{"formula": "InOF", "sg": "P2₁/c, No. 14", "xc": "ML-r2SCAN", "mean linear thermal expansion at 300 K [ppm/K]": 9.2}